Estimated by a model fitted to DFT

According to surrogate r²SCAN+rVV10, Pm3̄m HoHg(100) with a Pnma PtGe(001) overlayer has a work of separation of 3.4 J/m².

According to surrogate r²SCAN+rVV10, I4̄2d CuPN₂(101) with a Fm3̄m ThGe(100) overlayer (remark: this method failed a lab check: work of separation) has a work of separation of 2.9 J/m².

According to surrogate r²SCAN+rVV10, Fm3̄m GeTe(110) with a Pm3̄m HoHg(110) overlayer (remark: this method failed a lab check: work of separation) has a work of separation of 1.6 J/m².

According to surrogate r²SCAN+rVV10, Pm-3m Fe4N(110) on P42/mnm RuO2(110) has a work of separation of 3.8 J/m².

At the surrogate r²SCAN+rVV10 level, C2/m As₂Te₃(100) with a Cmcm V₂B₃(111) overlayer (remark: this method failed a lab check: work of separation) shows a work of separation of 1.3 J/m².

At the surrogate r²SCAN+rVV10 level, I41md NbP(001) on P4/mmm CoPt(001) shows a work of separation of 4.2 J/m².

According to surrogate r²SCAN+rVV10, Pm3̄n W(100) with a Fm3̄m ThGe(100) overlayer has a work of separation of 3.5 J/m².

At the surrogate r²SCAN+rVV10 level, Imma BaAg2(011) on Pmmn Ag3Sn(021) shows a work of separation of 1.4 J/m².

At the surrogate r²SCAN+rVV10 level, F4̄3m BeTe(110) with an I4̄2d CdSiAs₂(110) overlayer shows a work of separation of 1.2 J/m².

At the surrogate r²SCAN+rVV10 level, Cc Cu₂SiSe₃(010) with a Fm3̄m Co₂MnSi(110) overlayer (remark: this method failed a lab check: work of separation) shows a work of separation of 1.9 J/m².

At the surrogate r²SCAN+rVV10 level, P6₃/mmc LaSeF(0001) with a Pmn2₁ Cu₂MgSiS₄(010) overlayer shows a work of separation of 0.4 J/m².

According to surrogate r²SCAN+rVV10, Im-3m Nb(110) on Fm-3m ScN(100) (remark: this method failed a lab check: work of separation) has a work of separation of 2.1 J/m².

At the surrogate r²SCAN+rVV10 level, Pnnm CrB₄(101) with a Fm3̄m Al(100) overlayer shows a work of separation of 2.7 J/m².

At the surrogate r²SCAN+rVV10 level, Fm-3m Co2FeAl(110) on Fm-3m Ca(100) shows a work of separation of 2.4 J/m².

At the surrogate r²SCAN+rVV10 level, R-3c LaCuO3(01-12) on Fdd2 Ag2O3(010) (remark: this method failed a lab check: work of separation) shows a work of separation of 2.5 J/m².

According to surrogate r²SCAN+rVV10, P6̄2m Pd₂Si(112̄1) with a Pm3̄m BaNbO₃(111) overlayer has a work of separation of 3.1 J/m².

At the surrogate r²SCAN+rVV10 level, P4/mmm BaNb4O6(100) on P63/mmc ZrNi3(10-10) shows a work of separation of 3.3 J/m².

According to surrogate r²SCAN+rVV10, Im3̄m Nb(100) with a C2/c Pd₅B₂(201) overlayer has a work of separation of 4.1 J/m².

According to surrogate r²SCAN+rVV10, Cmcm TaB(010) with a Fd3̄m YIr₂(110) overlayer has a work of separation of 5.3 J/m².

According to surrogate r²SCAN+rVV10, I4̄ Cu₂ZnSnS₄(100) with a Fm3̄m Rh(100) overlayer (remark: this method failed a lab check: work of separation) has a work of separation of 2.9 J/m².

According to surrogate r²SCAN+rVV10, Pm3̄m ZrRh₃(100) with a Fm3̄m Au(110) overlayer has a work of separation of 3.8 J/m².

At the surrogate r²SCAN+rVV10 level, Pm3̄m TmTl(111) with a Fd3̄m LaRh₂(111) overlayer shows a work of separation of 2.9 J/m².

At the surrogate r²SCAN+rVV10 level, R3̄m Bi(0001) with a R3̄m Sb(0001) overlayer shows a work of separation of 0.5 J/m².

According to surrogate r²SCAN+rVV10, P3̄m1 Pr₂O₂Se(011̄1) with a P2₁/c NdS₂(010) overlayer has a work of separation of 0.9 J/m².

At the surrogate r²SCAN+rVV10 level, I4/mmm SnF4(001) on Fm-3m NaBr(100) shows a work of separation of 0.3 J/m².

At the surrogate r²SCAN+rVV10 level, Pnma ScAlO₃(100) with a P6₃/mmc Os(0001) overlayer (remark: this method failed a lab check: work of separation) shows a work of separation of 1.7 J/m².

At the surrogate r²SCAN+rVV10 level, I4/mmm In(001) with a Fd3̄m Fe₃O₄(100) overlayer shows a work of separation of 0.9 J/m².

At the surrogate r²SCAN+rVV10 level, Pm3̄m YPd₃(111) with an I4̄ Ti₃Ge(101) overlayer shows a work of separation of 3.2 J/m².

According to surrogate r²SCAN+rVV10, C2/c ZnSiO₃(100) with a P6/mmm SrPd₅(101̄0) overlayer (remark: this method failed a lab check: work of separation) has a work of separation of 2 J/m².

At the surrogate r²SCAN+rVV10 level, Cmcm AgCuS(001) on Fm-3m ThO2(111) shows a work of separation of 0.9 J/m².

At the surrogate r²SCAN+rVV10 level, R3̄m Bi₂Se₃(0001) with a R3̄m KTbS₂(101̄1) overlayer shows a work of separation of 0.2 J/m².

At the surrogate r²SCAN+rVV10 level, P6₃/mmc K₃Bi(0001) with a P6₃/mmc Ti₂GaC(0001) overlayer (remark: this method failed a lab check: work of separation) shows a work of separation of 0.8 J/m².